amorphous Cu66Y19Hf15 oxynitride with 25% N
functional: ML-r2SCAN
remark: a learned potential made the glass
zero-frequency dielectric constant: 17.6

melt-quenched amorphous SnInWO$_{x}$ (Sn:In:W = 52:27:21)
functional: ML-r2SCAN
remark: a learned potential made the glass
zero-frequency dielectric constant: 14.8